Machine-learning estimates, not calculations

Formula	Method	Remark	Work of separation [J m-2]
GdTaO4(001)/Cu2WS4(001)	ML-estimated r2SCAN+rVV10	-	0.62
P63/mmc Ti2GaN(0001) on Fm-3m CdF2(111)	ML-estimated r2SCAN+rVV10	this method failed a lab check: work of separation	3.43
Mo(110)/GdGaO3(001)	ML-estimated r2SCAN+rVV10	this method failed a lab check: work of separation	2.46
AgCuS(010)/ZnAl2O4(110)	ML-estimated r2SCAN+rVV10	-	0.77
CaGa2As2(10-14)/Ba2PCl(0001)	ML-estimated r2SCAN+rVV10	-	0.46
HoTl(111)/Y2C(0001)	ML-estimated r2SCAN+rVV10	-	1.93
Mo2GaC(0001)/Cs2O(0001)	ML-estimated r2SCAN+rVV10	this method failed a lab check: work of separation	0.48
PtAs2(110)/SnF3(110)	ML-estimated r2SCAN+rVV10	-	0.63
AuSn(10-10)/TaB(010)	ML-estimated r2SCAN+rVV10	-	3.25
SrSn(001)/TaN(11-20) (P-6m2)	ML-estimated r2SCAN+rVV10	-	2.11
Ti6O(10-10)/Ti6Ge5(110)	ML-estimated r2SCAN+rVV10	-	3.91
Au(111)/YAg(111)	ML-estimated r2SCAN+rVV10	-	3.21